Estimated by a model fitted to DFT

Crystal  Symmetry  System  Theory  Remark  Result
m-ZrO2  -  Mg-on-Zr substitution paired with the O self-interstitial (Mg_Zr–O_i)  ML-HSE  shallow levels aren't counted  transition level below conduction band (-2/-4) 2.28 eV
GaP  -  Ca-on-Ga substitution paired with a vacancy on the Ga sublattice (Ca_Ga–V_Ga)  estimated HSE  shallow levels aren't counted  transition level below conduction band (0/-1) 1.63 eV
AlN  -  Ge-on-Al substitution paired with an In-on-Al substitution (Ge_Al–In_Al)  ML-estimated HSE  shallow levels aren't counted  transition level below conduction band (+1/-1) 0.92 eV
C  Fd-3m, cubic  Au at a substitutional site paired with a N interstitial (Au_C–N_i)  estimated HSE  shallow levels aren't counted  transition level below conduction band (-1/-2) 1.32 eV
InGaZnO4  P2/m  Ag on In's site next to W on In's site, an ordered alloy  ML-estimated HSE  shallow levels aren't counted  transition level below conduction band (+1/0) 0.26 eV
bixbyite In2O3  Ia-3, cubic  Mo-on-In substitution paired with a Ta-on-In substitution (Mo_In–Ta_In)  surrogate HSE  shallow levels aren't counted  transition level below conduction band (+5/+4) 1.54 eV
monoclinic HfO2  P21/c  Li on Hf's site next to Sr on Hf's site  ML-HSE  shallow levels aren't counted  transition level below conduction band (-1/-3) 4.03 eV
4H-SiC  -  Ga-on-C substitution paired with a N-on-Si substitution (Ga_C–N_Si)  ML-predicted HSE  shallow levels aren't counted  transition level below conduction band (-1/-2) 0.05 eV
CuAu-I ordered GaInAs2  P-4m2, tetragonal  Be-on-Ga substitution paired with a F interstitial (Be_Ga–F_i), ordered mixed crystal  ML-predicted HSE  shallow levels aren't counted  transition level below conduction band (-1/-2) 0.02 eV
beta-Si3N4  P63/m  vacancy of N next to a vacancy of N  estimated HSE  shallow levels aren't counted  transition level below conduction band (+2/0) 3.85 eV
beta-Ga2O3  -  Sc-on-Ga substitution paired with a Ni interstitial (Sc_Ga–Ni_i)  ML-predicted HSE  shallow levels aren't counted  transition level below conduction band (+2/+1) 1.72 eV
GaN  -  As-on-N substitution paired with a Co interstitial (As_N–Co_i)  surrogate HSE  shallow levels aren't counted  transition level below conduction band (+3/+2) 2.76 eV